Estimated by a model fitted to DFT

## CaF2 (space group Fm-3m), N migration by the vacancy mechanism, fluorite-type, on F's site, paired with a vacancy of F, charge -1
ML-estimated HSE06 results
migration barrier: 1.5 eV

## zinc-blende ZnSe (space group No. 216), diffusion of the Si_Zn-V_Zn complex, doubly negative
ML-estimated r2SCAN results
migration barrier: 1.7 eV

## zinc-blende ZnTe (space group No. 216), bismuth hopping between interstitial positions, triply positive
surrogate r2SCAN results
migration barrier: 1.24 eV

## wurtzite AlN (space group No. 186), argon hopping between interstitial positions, net charge 0
ML-HSE06 results
migration barrier: 1.08 eV